According to ML-DFT (r2SCAN), Ca2AuPd2P3 [P63/mmc] has a ΔE_f of -0.93 eV per atom.

At the ML-r²SCAN with HSE06 band edges level, Tb on Ba's site in Ba8Al10O5(BO3)12 [P-1] (in the growth that favours it most) (remark: further charges may be stable) shows an energy of defect formation with the Fermi level at the gap centre of 0.14 eV.

At the ML-r²SCAN+U level, Mg2Mo3O8 [P63mc] shows a static ε_r of 12.1.

According to ML-r²SCAN+rVV10 with HSE06 band edges, Co(0001) on a ZnAl2O4(001) (spinel type) substrate has an electron Schottky barrier of 2.65 eV.

According to ML-hybrid DFT (HSE06), Gd(TaO3)(OH)2 [P21] has a high-frequency dielectric constant of 3.67.

At the ML-DFT (r2SCAN) level, the (001) surface of FePd4 [I4/m] shows a γ_surf of 1.76 J/m^2.

At the ML-hybrid DFT (HSE06) level, C7H14CdAs2O11P2 [P-1] shows a predicted energy gap of 5.28 eV.

At the ML-r²SCAN+rVV10 level, In(101) on a BP(110) (zinc blende type) substrate (remark: this method failed a lab check) shows a work of separation of 1.23 J/m^2.

At the ML-DFT (r2SCAN) level, the NiP/BAs(001) metal-semiconductor junction shows an interface energy of 1.08 J/m^2.

At the ML-r²SCAN+rVV10 level, CuPd(110) on a NbO(110) (niobium monoxide type) substrate (remark: this method failed a lab check) shows a work of separation of 3.10 J/m^2.

At the ML-r²SCANh level, ZnTa2O6 [R3] shows a high-frequency dielectric constant of 4.73.

According to ML-r²SCAN+rVV10, LiKEu2I4 [P2/m] has a predicted energy gap of 0.72 eV.

At the ML-DFT (r2SCAN) level, amorphous SiO2/HfO2 with a mixed-oxide dipole layer (75% Sc, 25% Tc) (remark: a learned potential made the glass; this method failed a lab check; the HfO2 is largely crystalline) shows a gate threshold voltage shift of -0.215 V.

At the ML-r²SCAN+rVV10 level, glassy Te0.65Ge0.3As0.05 (remark: a learned potential made the glass) shows a density of 5.38 g/cm^3.

At the ML-DFT (r2SCAN) level, NaCuF3 [Cmmm] shows a ΔE_f of -2.28 eV per atom.

According to ML-hybrid DFT (HSE06), Ba2CoO4 [P21/c] has a predicted energy gap of 3.11 eV.

According to ML-r²SCAN+rVV10, LaGa2(0001) (P6/mmm)/GaAs(100) (F-43m), lattice match 2 (remark: this method failed a lab check) has a work of separation of 2.54 J/m^2.

According to ML-r²SCAN+rVV10, Cu3Au(111) on a Sn-terminated Ti2SnC(0001) (211 MAX type) substrate (remark: this method failed a lab check) has a work of separation of 2.24 J/m^2.

At the ML-r²SCAN+rVV10 with HSE06 band edges level, substitutional P on the Se site (P_Se) in YAg2AsSe4 [Aem2] (optimal growth conditions for forming the defect) (remark: further charges may be stable) shows an energy of defect formation with the Fermi level at the gap centre of 1.29 eV.

At the ML-hybrid DFT (HSE06) level, the (001) surface of Li2SrGeO4 [P4/mmm] (from the bulk band edges) shows an E_vac − E_VBM of 4.78 eV.

According to ML-r²SCAN+rVV10, NaAc2RuO6 [P21/c] has a ΔE_f of -2.69 eV per atom.

At the ML-r²SCAN+rVV10 level, In2Ge2O7(010) (C2/m)/Ge2Sb2Te5(0001) (P-3m1) (remark: this method failed a lab check) shows a work of separation of 0.51 J/m^2.

According to ML-r²SCAN+rVV10, glassy S0.54Sb0.46 (remark: a learned potential made the glass) has a ΔE_f of -0.15 eV per atom.

According to ML-r²SCAN+rVV10, without spin-orbit coupling, over all directions, Si5O(VO4)6 [R-3] has an electron band mass of 8.4 mₑ.